Surrogate-model predictions

With estimated r2SCAN+rVV10, we obtain for In₂O₃ (100) [Ia3̄] covered by TaNi₂ (001) [I4/mmm] (remark: this method failed a lab check: work of separation) a work per unit area to separate the interface into two free surfaces of 2.73 J/m^2.
Calculations on CuAl (001) [C2/m] covered by YSi (010) [Cmcm] with estimated r2SCAN+rVV10 yield a work per unit area to separate the interface into two free surfaces of 2.63 J/m^2.
With estimated r2SCAN+rVV10, we obtain for Zn (0001) [P6₃/mmc] covered by Fe (100) [Im3̄m] a work per unit area to separate the interface into two free surfaces of 3.37 J/m^2.
With estimated r2SCAN+rVV10, we obtain for P4/mbm V3B2(201) on Fm-3m LaS(100) a work per unit area to separate the interface into two free surfaces of 2.05 J/m^2.
Calculations on InGaAs₂ (100) [P4̄m2] [zincblende (110)] covered by TaNi₂ (001) [I4/mmm] with estimated r2SCAN+rVV10 (remark: this method failed a lab check: work of separation) yield a work per unit area to separate the interface into two free surfaces of 2.68 J/m^2.
Calculations on Cmc21 Ge2ON2(110) on Pnma YScO3(110) with estimated r2SCAN+rVV10 yield a work per unit area to separate the interface into two free surfaces of 2.19 J/m^2.
With estimated r2SCAN+rVV10, we obtain for P4/mmm MnPt(101) on P21/m Ir4Si5(001) a work per unit area to separate the interface into two free surfaces of 3.03 J/m^2.
With estimated r2SCAN+rVV10, we obtain for TbZn (100) [Pm3̄m] covered by Co (100) [Fm3̄m] a work per unit area to separate the interface into two free surfaces of 3.98 J/m^2.
Calculations on Ti₈Se₃ (201̄) [C2/m] covered by Cu₃Ge (100) [Pmmn] with estimated r2SCAN+rVV10 yield a work per unit area to separate the interface into two free surfaces of 3.65 J/m^2.
With estimated r2SCAN+rVV10, we obtain for Cs₂PbCl₆ (100) [Fm3̄m] covered by CdO (100) [Fm3̄m] a work per unit area to separate the interface into two free surfaces of 0.2 J/m^2.
Calculations on RbLaSe₂ (0001) [R3̄m] covered by ZrRu (100) [Pm3̄m] with estimated r2SCAN+rVV10 (remark: this method failed a lab check: work of separation) yield a work per unit area to separate the interface into two free surfaces of 0.4 J/m^2.
With estimated r2SCAN+rVV10, we obtain for AgInS₂ (110) [I4̄2d] covered by Zr₅Al₃C (101̄0) [P6₃/mcm] (remark: this method failed a lab check: work of separation) a work per unit area to separate the interface into two free surfaces of 2.29 J/m^2.
Calculations on NaLuS₂ (0001) [R3̄m] covered by TaO₂ (110) [P4₂/mnm] with estimated r2SCAN+rVV10 (remark: this method failed a lab check: work of separation) yield a work per unit area to separate the interface into two free surfaces of 0.57 J/m^2.
Calculations on CdF₂ (111) [Fm3̄m] covered by YPt₂ (111) [Fd3̄m] with estimated r2SCAN+rVV10 (remark: this method failed a lab check: work of separation) yield a work per unit area to separate the interface into two free surfaces of 1.99 J/m^2.
With estimated r2SCAN+rVV10, we obtain for Rb₂O (111) [Fm3̄m] covered by NiB (111) [Cmcm] (remark: this method failed a lab check: work of separation) a work per unit area to separate the interface into two free surfaces of 0.66 J/m^2.
Calculations on Fm-3m HfO2(111) on P63/mmc K3Bi(10-10) with estimated r2SCAN+rVV10 yield a work per unit area to separate the interface into two free surfaces of 0.5 J/m^2.
With estimated r2SCAN+rVV10, we obtain for RbDyO₂ (101̄4) [R3̄m] covered by KLuS₂ (101̄4) [R3̄m] a work per unit area to separate the interface into two free surfaces of 0.71 J/m^2.
With estimated r2SCAN+rVV10, we obtain for Ta (110) on BeAl₂O₄ (100) (remark: this method failed a lab check: a work of adhesion's change between two substrates) a reversible work per unit area to separate the interface into two free surfaces of 2.01 J/m^2.
With estimated r2SCAN+rVV10, we obtain for P4/mbm Hf3Si2(110) on I4/mcm Ta5Ge3(110) a work per unit area to separate the interface into two free surfaces of 4.51 J/m^2.
With estimated r2SCAN+rVV10, we obtain for Fm-3m CoSi2(111) on P-3m1 CaMg2Bi2(0001) (remark: this method failed a lab check: work of separation) a work per unit area to separate the interface into two free surfaces of 1.25 J/m^2.
Calculations on Li₂O (111) [Fm3̄m] covered by Mg₂NF (101) [I4₁/amd] with estimated r2SCAN+rVV10 yield a work per unit area to separate the interface into two free surfaces of 1.04 J/m^2.
Calculations on Ba₃In₂O₆ (001) [I4/mmm] covered by XeF₄ (102̄) [P2₁/c] with estimated r2SCAN+rVV10 yield a work per unit area to separate the interface into two free surfaces of 0.74 J/m^2.
Calculations on Mo₅Ge₃ (101) [I4/mcm] covered by NbSb₂ (101̄) [C2/m] with estimated r2SCAN+rVV10 yield a work per unit area to separate the interface into two free surfaces of 2.12 J/m^2.
With estimated r2SCAN+rVV10, we obtain for GaF₃ (0001) [R3̄c] covered by MgCl₂ (0001) [P3̄m1] a work per unit area to separate the interface into two free surfaces of 0.15 J/m^2.